Surrogate-model predictions

At the ML-predicted r²SCAN+rVV10 level, hafnium(0001) in contact with orthorhombic perovskite-structured lanthanum indate (001) (remark: this method failed a lab check: a work of adhesion's change between two substrates) shows an ideal work of separation of 3.93 J m⁻².
According to ML-predicted r²SCAN+rVV10, trichromium silicide (100) [Pm-3n] on top of NdZn(111) [Pm-3m] has an ideal work of separation of 3.14 J m⁻².